Lu₂O₅C (C2/c) (at 300 K) was studied in ML-r2SCAN, where its lattice thermal diffusivity equals 1.20 mm²/s.

Within ML-r2SCAN, WGaSc₃YN₇ (R3̄m) (at 300 K) is found to have a lattice thermal diffusivity of 2.58 mm²/s.

Within ML-r²SCAN+U, AlAs3O9 (Cc) (at 300 K) is found to have a lattice thermal diffusivity of 1.70 mm²/s.

Within ML-r²SCAN+U, CoSb₂O₆ (P3̄1m) (at 300 K) is found to have a lattice thermal diffusivity of 4.8 mm²/s.

Within ML-r²SCAN+U, Ag₃Mo₄O₁₆P₃ (P1) (at 300 K) is found to have a lattice thermal diffusivity of 0.49 mm²/s.

Within ML-r2SCAN, Mg₆Ge₂Si (Immm) (at 300 K) is found to have a lattice thermal diffusivity of 3.89 mm²/s.

PbFe3(PO4)(CrO4)(OH)6 (R3m) (at 300 K) was studied in ML-r²SCAN+U, where its lattice thermal diffusivity equals 0.65 mm²/s.

Cu₃FePSeS₂ (Fmm2) (at 300 K) was studied in ML-r2SCAN, where its lattice thermal diffusivity equals 2.11 mm²/s.

Within ML-r²SCAN+rVV10, Bi2Sn2Te5 (R-3m) (at 300 K) is found to have a lattice thermal diffusivity of 1.02 mm²/s.

Within ML-r²SCAN+rVV10, AlOI (Pmmn) (at 300 K) is found to have a lattice thermal diffusivity of 6.6 mm²/s.

Bi₂SiSe₄ (R3̄m) (at 300 K) was studied in ML-r²SCAN+rVV10, where its lattice thermal diffusivity equals 0.88 mm²/s.

Within ML-r2SCAN, Zn3O2S (P1) (at 300 K) is found to have a lattice thermal diffusivity of 5.6 mm²/s.

Within ML-r²SCAN+rVV10, Ce₃As₄ (I4̄3d) (at 300 K) is found to have a lattice thermal diffusivity of 2.45 mm²/s.

Within ML-r²SCAN+rVV10, Ba2SiSe2S2 (P21/m) (at 300 K) is found to have a lattice thermal diffusivity of 1.12 mm²/s.

Within ML-r²SCAN+rVV10, AlGa₂AsS₃ (Cm) (at 300 K) is found to have a lattice thermal diffusivity of 8.6 mm²/s.

Within ML-r2SCAN, Sn₃HfNd₈O₂₀ (P1̄) (at 300 K) is found to have a lattice thermal diffusivity of 1.88 mm²/s.